ScTiRuO6 (P-31c), (10-12) surface, from the bulk band edges | ML-hybrid DFT (HSE06) | ionization potential (IP): 7.78 eV
IrSr₂O₅(210) slab (Pnma, #62), from the bulk band edges | ML-DFT (r2SCAN) | ionization potential (IP): 5.55 eV
Al₂SbAs(110) slab (I-42d, #122), from the bulk band edges | ML-hybrid DFT (HSE06) | ionization potential (IP): 5.45 eV
Au₂SiS₃(100) slab (Cmce, #64), from the bulk band edges | ML-hybrid DFT (HSE06) | ionization potential (IP): 6.08 eV
V₂ThMgO₈(101) slab (P-1, #2), from the bulk band edges | ML-DFT (r2SCAN) | ionization potential (IP): 7.91 eV
SnN5 (C2/m), (100) surface, from the bulk band edges | ML-hybrid DFT (HSE06) | ionization potential (IP): 6.62 eV
Ca4(CN2)N2 (Pnma), (201) surface, from the bulk band edges | ML-DFT (r2SCAN) | ionization potential (IP): 2.66 eV
Ni₃K₄Si₁₂P₈(321) slab (Pm-3n, #223), from the bulk band edges | ML-DFT (r2SCAN) | ionization potential (IP): 4.00 eV
WCaPb₂O₆(210) slab (Fm-3m, #225), from the bulk band edges | ML-DFT (r2SCAN) | ionization potential (IP): 5.85 eV
Sm2O2S (P-3m1), (01-11) surface, from the bulk band edges | ML-DFT (r2SCAN) (remark: 4f levels left out) | ionization potential (IP): 5.62 eV
Cu2GeSeS2 (Cc), (021) surface, from the bulk band edges | ML-hybrid DFT (HSE06) | ionization potential (IP): 5.64 eV
MgSi₂O₅(110) slab (P-1, #2), from the bulk band edges | ML-hybrid DFT (HSE06) | ionization potential (IP): 8.55 eV
Hf₃Ca₄O₁₀(100) slab (I4/mmm, #139), from the bulk band edges | ML-DFT (r2SCAN) | ionization potential (IP): 4.95 eV
V₂Ni₅O₁₀(10-2) slab (P2₁/c, #14), from the bulk band edges | ML-DFT (r2SCAN) | ionization potential (IP): 6.51 eV
Bi₃TeO₉B(11-20) slab (P6₃, #173), from the bulk band edges | ML-hybrid DFT (HSE06) | ionization potential (IP): 6.76 eV
UPaLiO₆(001) slab (C2/c, #15), from the bulk band edges | ML-hybrid DFT (HSE06) | ionization potential (IP): 7.34 eV
LaTl₂NaS₃(10-10) slab (P31m, #157), from the bulk band edges | ML-r2SCAN+rVV10 | ionization potential (IP): 4.60 eV
Eu₃Li₃Te₂O₁₂ garnet(211) slab, from the bulk band edges | ML-hybrid DFT (HSE06) | ionization potential (IP): 7.19 eV
La3CoInS7 (P63), (10-10) surface, from the bulk band edges | ML-hybrid DFT (HSE06) | ionization potential (IP): 6.16 eV
MoLa₂O₆(102) slab (I-42m, #121), from the bulk band edges | ML-DFT (r2SCAN) | ionization potential (IP): 6.61 eV
AgCdTiNaS₄(001) slab (P1, #1), from the bulk band edges | ML-hybrid DFT (HSE06) | ionization potential (IP): 6.38 eV
CdBeCaO₃(010) slab (Pca2₁, #29), from the bulk band edges | ML-r2SCAN+U | ionization potential (IP): 5.88 eV
N₂TeS₂(20-1) slab (C2/m, #12), from the bulk band edges | ML-hybrid DFT (HSE06) | ionization potential (IP): 5.74 eV
CsH₂PO₂(010) slab (Pnma, #62), from the bulk band edges | ML-hybrid DFT (HSE06) | ionization potential (IP): 6.91 eV